Machine-learning estimates, not calculations

{"formula": "baddeleyite-type HfO2", "case": "nearest-neighbour pair of an extra N atom between lattice sites and P occupying one Hf site", "xc": "ML-estimated HSE06", "remark": "shallow levels aren't counted", "+3/+2 thermodynamic level (from VBM) [eV]": 1.79}
{"formula": "alpha-Al2O3", "case": "first-neighbour pair formed by a single Ca atom replacing Al and the Be_Al substitutional defect", "xc": "surrogate HSE06", "remark": "shallow levels aren't counted", "thermodynamic 0/-1 level above the valence band [eV]": 1.47}